ML-r2SCAN predicts that the ZrVSi/GaN(10-10) metal-semiconductor junction has an interface energy of 0.9 J/m².

ML-r2SCAN predicts that the ScAu/H-terminated diamond(001) metal-semiconductor junction has an interface energy of 1.3 J/m².

ML-r2SCAN gives TiB2 on InGaAs2(001) an interface energy of 2.2 J/m².

ML-r2SCAN predicts that the PdSi/InGaAs<sub>2</sub>(001) metal-semiconductor junction has an interface energy of 0.7 J/m².

ML-r2SCAN gives the NbSn<sub>2</sub>/O-terminated diamond(001) metal-semiconductor junction an interface energy of -2.2 J/m².

ML-r2SCAN predicts that the PtSn/Ga<sub>2</sub>AsP(001) metal-semiconductor junction has an interface energy of 0.9 J/m².

ML-r2SCAN predicts that the LaTe/GaP(001) metal-semiconductor junction has an interface energy of 0.3 J/m².

ML-r2SCAN predicts that the Pt<sub>2</sub>Ga<sub>3</sub>/c-BN(001) metal-semiconductor junction has an interface energy of 4.4 J/m².

ML-r2SCAN predicts that W2B on ZnSe(001) has an interface energy of 2.2 J/m².

ML-r2SCAN gives the RhIn/GaSb(001) metal-semiconductor junction an interface energy of 0.5 J/m².

ML-r2SCAN predicts that ScB12 on CdZnTe2(110) has an interface energy of 1.7 J/m².

ML-r2SCAN predicts that the W<sub>2</sub>B/c-BN(001) metal-semiconductor junction has an interface energy of 4.5 J/m².

ML-r2SCAN gives the ScRh<sub>3</sub>/InGaP<sub>2</sub>(001) metal-semiconductor junction an interface energy of -0.7 J/m².

ML-r2SCAN gives the LaZn<sub>5</sub>/AlGaN<sub>2</sub>(000-1) metal-semiconductor junction an interface energy of 1.1 J/m².

ML-r2SCAN predicts that ErZn12 on AlSb(001) has an interface energy of 0.7 J/m².

ML-r2SCAN predicts that the YPt<sub>3</sub>/AlGaN<sub>2</sub>(000-1) metal-semiconductor junction has an interface energy of 1.4 J/m².

ML-r2SCAN gives the Pt<sub>2</sub>Si/AlAs(001) metal-semiconductor junction an interface energy of 0.6 J/m².

ML-r2SCAN gives the MgRh/GaN(0001) metal-semiconductor junction an interface energy of 1.5 J/m².

ML-r2SCAN gives the MgAu/diamond(001) metal-semiconductor junction an interface energy of 4.4 J/m².

ML-r2SCAN predicts that the TiAl/InGaAs<sub>2</sub>(110) metal-semiconductor junction has an interface energy of 0.4 J/m².

ML-r2SCAN gives the Zr<sub>3</sub>In/SiGe(110) metal-semiconductor junction an interface energy of -0.4 J/m².

ML-r2SCAN predicts that Pt2Si on β-Ga2O3(-201) has an interface energy of 0.3 J/m².

ML-r2SCAN predicts that the LaC<sub>2</sub>/Si(001) metal-semiconductor junction has an interface energy of 0.2 J/m².

ML-r2SCAN gives YIn on AlGaSb2(110) an interface energy of -0.4 J/m².